Properties predicted by machine learning for materials that may not exist (not first-principles results)

At the ML-r2SCAN level, the interface between Eu and CdZnTe$_2$(001) shows an interface energy of -4.16 J/m^2.

At the ML-HSE06+SOC level, the Si$_{0.5}$Ge$_{0.5}$/Si$_{0.84375}$Ge$_{0.15625}$ interface, coherently strained to (001)-oriented Ge (remark: this method failed a lab check) shows a valence band offset (Si$_{0.5}$Ge$_{0.5}$ relative to Si$_{0.84375}$Ge$_{0.15625}$) of 0.15 eV.

According to ML-r²SCAN+rVV10 with HSE06 band edges, a Cu$_3$Au(111) coating on TiO$_2$(101) (rutile structure) has an electron barrier height of 0.44 eV.

According to ML-r2SCAN, SrSn(BO3)2 (R-3c) has an average linear thermal expansivity at T = 300 K of 4.4 ppm/K.

According to ML-r2SCAN, a neutral missing Li atom (v$_{Li}$) in ZnTmPmLi (P4mm) (Li-rich limit) has a formation enthalpy of 0.69 eV.

According to ML-r²SCAN with HSE06's shift, a-Si$_{0.6}$Ge$_{0.25}$Zr$_{0.1}$Ti$_{0.05}$O$_2$ (remark: a learned potential made the glass; this method failed a lab check) has an estimated optical band gap (Tauc) of 5.48 eV.

According to ML-r²SCAN+D4, BiSbO$_3$ (P1) (remark: without LO-TO splitting) has a top zone-centre optical mode of 689 cm-1.

According to an ML model of a learned potential, a-La$_{0.51}$Si$_{0.25}$Ta$_{0.24}$O$_{1.86}$ has a density ρ of 5.88 g/cc.

At the ML-r2SCAN level, a neutral missing Se atom (v$_{Se}$) in CdSc$_4$Se (C2/c) (Se-rich limit) shows a formation enthalpy of 4.46 eV.

At the ML-r²SCAN+rVV10 level, P41212 SiO2(101) on Fm-3m Cs2SnCl6(111) (remark: this method failed a lab check) shows a work of separation W$_{sep}$ of 0.81 J/m^2.

According to ML-r²SCAN with HSE06 band edges, the interface between Sc$_5$Sn$_3$ and SiGe(110) (remark: this method failed a lab check) has an electron barrier height of 0.50 eV.

According to ML-HSE06 with spin-orbit coupling where it matters, over all directions, Ag$_3$Na$_3$P$_2$ (R$\bar{3}$m) has a m$_e$* of 0.228 m₀.